Machine-learning estimates, not calculations

formula  space group  system  functional  result
HfZrO4  Pc  In on Zr's site next to interstitial O, an ordered alloy  estimated HSE06  association energy for In_Zr¹⁻ + Oᵢ²⁺ -> (In_Zr-Oᵢ)¹⁺ (isolated defects minus complex) 0.72 eV
wurtzite zinc oxide  -  F-Li pair (F_O–Liᵢ)  estimated HSE06  association energy for neutral pair from neutral constituents (isolated defects minus complex) -0.54 eV
zinc-blende ZnS  F-43m  O on S's site next to interstitial Cl  estimated HSE06  association energy for O_S⁰ + Clᵢ¹⁺ -> (O_S-Clᵢ)¹⁺ (isolated defects minus complex) 0.76 eV
rutile GeO2  P42/mnm  Al on Ge's site next to Ca on Ge's site  ML-predicted HSE06  association energy for Al_Ge¹⁻ + Ca_Ge¹⁺ -> (Al_Ge-Ca_Ge)⁰ (isolated defects minus complex) 0.91 eV
zinc-blende GaAs  F-43m  Ge on Ga's site next to Li on Ga's site  ML-estimated HSE06  association energy for EF at the VBM (isolated defects minus complex) 0.3 eV
wurtzite aluminum nitride  P6₃mc, hexagonal  Mn-Ti pair (MnAl–TiAl)  ML-predicted HSE06  association energy for Mn_Al¹⁻ + Ti_Al⁰ -> (Mn_Al-Ti_Al)¹⁻ (isolated defects minus complex) 0.3 eV
diamond-cubic germanium  -  N-Cu pair (N_Ge–Cuᵢ)  ML-HSE06  association energy for neutral pair from neutral constituents (isolated defects minus complex) 1.48 eV
hexagonal lanthanum oxide  P3̄m1, trigonal  C-Ti pair (CO–TiLa)  ML-estimated HSE06  association energy for C_O²⁻ + Ti_La¹⁻ -> (C_O-Ti_La)³⁻ (isolated defects minus complex) 0.28 eV
diamond cubic silicon  Fd3̄m, cubic  C-Li pair (Cᵢ–Liᵢ)  surrogate HSE06  association energy for Cᵢ⁰ + Liᵢ¹⁺ -> (Cᵢ-Liᵢ)¹⁺ (isolated defects minus complex) 0.71 eV
diamond (carbon)  -  interstitial Mn atom paired with an interstitial vanadium atom  ML-predicted HSE06  association energy for EF at the VBM (isolated defects minus complex) -1.58 eV
zinc-blende indium phosphide  -  Ga-Ni pair (Ga_P–Niᵢ)  surrogate HSE06  association energy for EF at the VBM (isolated defects minus complex) 0.09 eV
beta-gallium oxide  -  Sn-Ga pair (Sn_Ga–Gaᵢ)  estimated HSE06  association energy for Fermi level at the host's own trapped hole's level (isolated defects minus complex) -1.18 eV